# Predictions of a model fitted to DFT

According to ML-r²SCAN, gallium in ruthenium at 900 K has a Gibbs free energy of grain boundary segregation of -0.53 eV.